Neural-network predictions for possibly hypothetical materials

1. LiTa(BO3)2 [R-3]: ML-r2SCAN+U compression modulus 92 GPa
2. Ba3Ti3H2O6 [Cmcm], (221) facet: an ML model of the study of adsorption in HSE06+D4 (starting from r2SCAN's structures) H* adsorption energy ΔE_ads (hybrid DFT, HSE06+D4) -0.88 eV
3. a-AlBaZrCaON (20.8 at.% Al, 10.6 at.% Ba, 9.3 at.% Zr, 3.5 at.% Ca, 39.6 at.% O and 16.2 at.% N): ML-r2SCAN with HSE06's shift (remark: a learned potential made the glass; this method failed a lab check) estimated optical band gap (Tauc) 3.77 eV
4. HfPd12Sn3 [P4/mmm]: ML-r²SCAN estimated bandgap 0.00 eV
5. GdRh3 [Pm-3m], (100) facet: ML-r²SCAN surface energy 1.97 J/m2
6. Y2O3 [Ia-3], Zn_Y, defect formation energy minimized over growth conditions: ML-r2SCAN with HSE06 band edges (remark: further charges may be stable) formation energy with the Fermi level at midgap 1.02 eV
7. Sb [R-3m], Cu at infinite dilution: ML-r2SCAN+rVV10 dissolution energy from the elemental solute 1.14 eV
8. solid solution of hydrogen in nickel at a temperature of 450 K: ML-r²SCAN grain-boundary segregation free energy ΔG_seg -0.31 eV
9. BaRuZn3 [Pm-3m], (100) facet: ML-RPBE DFT-RPBE CO adsorption energy -1.74 eV
10. YAgSn2Se4 [P-1]: ML-HSE estimated bandgap 1.20 eV
11. ThOs2Si2C [P4/mmm]: ML-r²SCAN heat of formation -0.56 eV atom⁻¹
12. CeCu2ScTeSe3 [P63mc]: ML-HSE estimated bandgap 1.55 eV
13. Mg2ZnS3 [Cc], F on S's site: an ML model of the study of a defect (r2SCAN, against HSE06's band edges) (remark: further charges may be stable) E_form (mid-gap Fermi level, growth conditions favoring the defect) 1.05 eV
14. ZnS1−xSex (x = 0.4375)/ZnSe interface on GaAs(001): ML-HSE06 + spin-orbit coupling (remark: this method failed a lab check) conduction band offset Ec(ZnSe) − Ec(ZnS0.5625Se0.4375) -0.09 eV
15. TlAcO3 [P21/m]: ML-r²SCAN effective mass (holes) 2.61 m0
16. a-SiSrON (34.6 at.% Si, 4.3 at.% Sr, 36.7 at.% O and 24.5 at.% N): an ML model of a learned potential mass density ρm 2.86 g cm⁻³
17. Li3Ca6ZrCdBr9F12 [P-1], (001) surface: ML-r2SCAN+rVV10 IP 7.57 eV
18. Mg24Be4Ni3Ag2 [C2/m]: ML-r2SCAN, from the Fermi surface directionally averaged Drude plasma energy 4.49 eV
19. NaZnAl2N3 [P21/c]: ML-r²SCAN εs 12.2
20. cubic LaPd3(110) with a cubic NdSb(100) overlayer: ML-r2SCAN+rVV10 (remark: this method failed a lab check) work of separation 2.13 J/m2
21. Rh(111) on top of SiC(110) (zinc blende type): ML-r2SCAN+rVV10 with HSE06 band edges Schottky barrier height for electrons 0.90 eV
22. amorphous titanium tantalum aluminum silicon oxide (Ta/(Ti+Ta+Al+Si) = 0.27, Al/(Ti+Ta+Al+Si) = 0.21, Si/(Ti+Ta+Al+Si) = 0.2): ML-r2SCAN+rVV10 (remark: a learned potential made the glass) tensile modulus 95 GPa
23. Rb2GeN2 [C2/m], (001) facet: ML-r²SCAN surface energy 0.26 J/m2
24. Pb3SnAl2O9 [Pmm2], Sn on Al's site, in the growth that favours it most: ML-r2SCAN with HSE06 band edges (remark: further charges may be stable) formation energy with the Fermi level at midgap 0.01 eV